# A fitted model's guesses for possibly hypothetical materials

We ran ML-r2SCAN+rVV10 with HSE06 band edges on the BaF2(111)/AlInAs2(001) [zincblende (100)] interface and found that its valence-band offset (BaF2 minus AlInAs2) is -5.38 eV.
We ran ML-r2SCAN+rVV10 with HSE06 band edges on the SiGe(110)/CaZnF4(001) interface and found that its valence-band offset (SiGe minus CaZnF4) is 6.03 eV.